Output of a DFT surrogate for materials that may not exist (not calculations):

Calculations on In2GePb in Amm2 with ML-PBEsol yield an intrinsic resistivity at 300 K of 28.4 micro-ohm cm.

With ML-PBEsol with spin–orbit coupling, we obtain for CrTa in #221 an intrinsic resistivity at 300 K of 12.1 micro-ohm cm.

Calculations on Ti10NbBRh6Au in #63 with ML-r2SCAN yield an intrinsic resistivity at 300 K of 55 micro-ohm cm.

Calculations on IrReCo in #1 with ML-r2SCAN yield an intrinsic resistivity at 300 K of 49 micro-ohm cm.

Calculations on BiSb in #123 with ML-r2SCAN yield an intrinsic resistivity at 300 K of 39.6 micro-ohm cm.

With ML-PBEsol, we obtain for Ti3V4Ga2Fe6Ge4Ru8 in #156 an intrinsic resistivity at 300 K of 52 micro-ohm cm.

Calculations on HfZrAs in Pnma with ML-PBEsol yield an intrinsic resistivity at 300 K of 62 micro-ohm cm.

With ML-r2SCAN, we obtain for AgGaInAlLa4 in #65 an intrinsic resistivity at 300 K of 92 micro-ohm cm.

Calculations on Zn3In3N4 in R3m with ML-r2SCAN yield an intrinsic resistivity at 300 K of 49 micro-ohm cm.

With ML-PBEsol with spin–orbit coupling, we obtain for Cr3Y4Se in #65 an intrinsic resistivity at 300 K of 128 micro-ohm cm.

Calculations on HfSrSb2 in #160 with ML-r2SCAN yield an intrinsic resistivity at 300 K of 50 micro-ohm cm.

Calculations on CuCeH3 in #221 with ML-PBEsol with spin–orbit coupling yield an intrinsic resistivity at 300 K of 20.5 micro-ohm cm.

With ML-PBEsol, we obtain for HfNpC2 in #166 an intrinsic resistivity at 300 K of 39.0 micro-ohm cm.

With ML-PBEsol, we obtain for MnNi2Te3 in #194 an intrinsic resistivity at 300 K of 54 micro-ohm cm.

With ML-PBEsol with spin–orbit coupling, we obtain for Al3Rh2Fe in #123 an intrinsic resistivity at 300 K of 10.8 micro-ohm cm.

Calculations on Co2PmGe2 in #164 with ML-r2SCAN yield an intrinsic resistivity at 300 K of 26.3 micro-ohm cm.

With ML-PBEsol, we obtain for GdFeGa3 in I4mm an intrinsic resistivity at 300 K of 45.2 micro-ohm cm.

With ML-r2SCAN, we obtain for Ni5LaH7 in #36 an intrinsic resistivity at 300 K of 50 micro-ohm cm.

Calculations on WInMg3Ca3 in #225 with ML-r2SCAN yield an intrinsic resistivity at 300 K of 40.6 micro-ohm cm.

With ML-r2SCAN, we obtain for UTi7N8 in Fm-3m an intrinsic resistivity at 300 K of 35.7 micro-ohm cm.

With ML-r2SCAN, we obtain for Ga2Ta3 in #127 an intrinsic resistivity at 300 K of 16.2 micro-ohm cm.

With ML-PBEsol, we obtain for Ni2Mg8TeO in #38 an intrinsic resistivity at 300 K of 28.9 micro-ohm cm.

With ML-r2SCAN, we obtain for ZnTiZr2 in #71 an intrinsic resistivity at 300 K of 60 micro-ohm cm.

With ML-r2SCAN, we obtain for NiV2B in #194 an intrinsic resistivity at 300 K of 50 micro-ohm cm.